Compound; Symmetry; Theory; Transverse sound velocity [km/s]
Li5Sc3C18BrF3; R-3m; ML-r²SCAN; 5.2
Th7In3Sb7S11; P4/nmm; ML-r2SCAN+rVV10; 2.3
Ti6Mn5V2SiRh21; Fm-3m; ML-r²SCAN; 3.1
Au2ZnAl; P4/mmm; ML-r²SCAN; 1.5